Crystal & Symmetry & Theory & Remark & Result \\
\hline
IrO2(101) deposited on Si3Ge(110) [diamond structure (100)] & - & ML-r²SCAN+rVV10 with HSE06 band edges & this method failed a lab check & n-type SBH 0.49 eV \\
Cs2MgSnCl6 & Fm-3m & ML-r²SCAN+U+rVV10 & - & effective hole mass 1.23 m₀ \\